Predictions of a model fitted to DFT (not simulated directly).

At the ML-r²SCAN level, a (100)-oriented Zr7SiO16 surface (P-1, No. 2) shows a surface energy of 1.2 J/m2. At the ML-r²SCAN+U level, the (110) surface of Cu(ClO3)2 (I41/a) shows a surface energy of 0.1 J/m2. According to ML-r²SCAN, the (110) surface of LiPt2Al (Fm-3m) has a surface energy of 1.5 J/m2. At the ML-r²SCAN level, a (10-10)-oriented AcAl3 surface (P63/mmc, No. 194) shows a surface energy of 1.0 J/m2.